ML estimates for possibly hypothetical materials (not first-principles results)

formula, method, remark, result
amorphous Al41Si23Fe19Ba17 oxide, ML-DFT-r2SCAN, a learned potential made the glass, zero-frequency dielectric constant 8.8
amorphous Ta46Si45Mg9 oxynitride with 6% N, ML-DFT-r2SCAN, a learned potential made the glass, formation energy per atom -2.80 eV/atom